Predictions of a model fitted to DFT for known or invented materials.

ML-DFT (r2SCAN) run on Cu3AgIr4Ru16 (P4/mmm) finished: bulk modulus = 280 GPa
ML-DFT (r2SCAN) run on Sr₉Nb₂Tl₁₂Ir₁₆ (Immm, #71) finished: bulk modulus = 92 GPa